Estimates, from a fitted model

For each compound: ML-estimated total thermal conductivity [W/(cm K)]; ML-estimated Debye temperature [K]; ML-estimated hardness [GPa]; ML-estimated Young's modulus [GPa]; ML-estimated volume per atom [Å³]
Sr2.77La0.001F0.23 is 0.057 139 0.444 13.5 52.1
PtFe4Ca6O14 is 0.030 439 6.6 143 12.05
Ga2Mg3Sr3Si4O13 is 0.021 483 7.7 122 13.74
Al2K3I6Cl3 is 0.0043 117 0.61 12.1 38.4
As0.48P0.52 is 0.14 258 3.45 56 20.7
Bi2Se2.95S0.05 is 0.010 177 1.16 48.1 28.2
Sc0.95Yb0.05GaO3 is 0.075 616 12.1 237 10.88
C3AlF2 is 0.073 425 5.3 56 12.78